Machine-learning estimates, not calculations

Crystal  Symmetry  System  Functional  Migration barrier [eV]
BeO  P63mc  As migration by the vacancy mechanism, wurtzite, on O's site, paired with a vacancy of O, charge -1  surrogate r²SCAN  4.89
monoclinic hafnium oxide  -  sulfur interstitial migration, q = 0  ML-predicted r²SCAN  1.64